ML-r²SCAN+rVV10 gives the (10-10) surface of Nd3MnGaS7 (P63) (remark: 4f levels left out) a VBM depth below vacuum of 5.06 eV.

ML-r²SCAN predicts that Ir and Zn on each other's sites in IrZn2Sb (Cmc21) (charge: 0) has a formation energy of a pair of neighbouring anti-site defects of 1.34 eV.

ML-r²SCAN predicts that Lu5CN4 (P4/nmm, tetragonal) has a shear modulus of 130 GPa.

ML-r²SCAN+rVV10 with HSE06 band edges predicts that I41/amd Sn(110) on I4/mmm Rb2CaH4(001) (remark: this method failed a lab check) has an n-type barrier height of 2.41 eV.

ML-r²SCAN predicts that melt-quenched amorphous Y–Na–La–O (28.8 at.% Y, 12.6 at.% Na, 3.6 at.% La and 55 at.% O) (remark: a learned potential made the glass) has a DC dielectric constant of 16.1.

ML-r²SCAN+rVV10 gives SrCa2PbSe4 (P4/mmm, tetragonal) an electron effective mass m* of 0.245 m_0.

ML-HSE06 with spin–orbit coupling gives In0.75Al0.25As/GaP on GaP(110) (remark: this method failed a lab check) a VBO (In0.75Al0.25As relative to GaP) of 0.93 eV.

ML-r²SCAN with HSE06 band edges predicts that a MgPd contact on InAlAs2(001) (remark: this method failed a lab check) has an n-type barrier height of 0.49 eV.

ML-r²SCAN gives Y5Sc4Bi5S16 (Immm) a room-temperature resistivity of 59 uOhm cm.

ML-HSE06 gives Cr substituting for Sn in Be2Sn2As3P (C2, monoclinic) (remark: further charges may be stable) a (0/-1) level relative to the valence band maximum of 0.43 eV.

ML-r²SCAN gives Ca8PdIn3 (P63mc) a heat of formation of -0.49 eV/atom.

ML-r²SCAN+rVV10 predicts that B and Sb on each other's sites in NiBSb2 (P2/m, monoclinic) (charge: 0) has a formation energy of a pair of neighbouring anti-site defects of 3.30 eV.